Surrogate-model predictions

zinc-blende ZnTe, interstitial Br atom carrying total charge +3 / ML-r2SCAN / migration energy 1.01 eV
sinoite (Si2N2O), In on Si's site next to Te on O's site / ML-estimated HSE06 / binding energy (positive if they attract) (In_Si(0) + Te_O(+1) → In_Si–Te_O(+1)) 2.39 eV
α-Al2O3, complex of C in place of one O atom and an O_i interstitial / ML-HSE06 / complex binding energy, C_O(0) + O_i(0) → C_O–O_i(0) 3.3 eV
4H-SiC, Ni on C's site next to interstitial H / estimated HSE06 / binding energy for Ni_C(-1) + H_i(+1) → Ni_C–H_i(0) 1.92 eV